Estimates, from a fitted model

For each compound: ML-estimated band gap [eV]; ML-estimated volume per atom [Å³ per atom]; ML-estimated Young's modulus [GPa]
VSO 0.62 14.07 96
Gd2Hf2S7 1.64 21.5 102
NaMgAsO5 5.05 12.19 105
SrLu2Te4 1.54 32.9 54
S0.75O0.25 2.69 22.3 17.8
RbSc(SO4)2 5.92 14.89 55
K2PdBr2.04Cl1.96 1.73 31.4 19.0
Cd0.66Mn0.34Ga2Se4 2.34 25.3 54
Sb2Se0.93S2.07 1.39 25.2 39.6
Sc2TeS6 1.68 21.9 58
Na0.2Zn0.2Cd0.8P2 1.58 21.6 73
Cmce Hf2V2O9 3.26 14.07 135
Rb4Ag9(SbSe3)4 1.56 27.9 24.0
Ba2Tb4MgCrO12 2.49 13.83 168
In2Bi3Se6.85S0.15I 1.21 28.5 39.8
CaTa0.82Nb0.18NO2 2.39 12.40 251
K0.97Rb0.03CuSnSe3 1.20 27.4 33.0
EuScAgS3 1.78 21.0 85
RbLa(TeO3)2 3.70 18.24 52
SrAu(BrO3)5 2.74 16.18 31.4
GaB3 1.56 9.65 256
Te2Se3O13 3.62 14.72 50.0
monoclinic As2S0.15Se2.85 (C2/m) 1.63 25.0 35.5
La3InGe0.5Se0.56S6.44 2.46 24.2 72
rhombohedral Cs2Cd(GeO3)2 (R-3m) 4.16 18.03 65
Ga1.17In0.83Se3 2.19 26.2 49.3
Ba8Al2IrS14 1.59 26.9 55
Nd1.7Cu0.6S2.4 1.83 22.0 96
Hf3Ni0.03Co0.97Se6 0.46 21.7 93
tetragonal Ag2SrSn0.1Ge0.9S4 (I-42m) 1.79 22.4 46.2
TeBr2 1.91 33.8 19.0
Ba2HgSi2S7 3.31 25.7 46.4